Estimated by a model fitted to DFT

Compound	Space group	Case	Method	Remark	Charge-state transition level (-/2+) referenced to the VBM [eV]
anatase titania	I4<sub>1</sub>/amd, tetragonal	C<sub>O</sub>–Nb<sub>Ti</sub> center	ML-HSE06	shallow levels aren't counted	3.12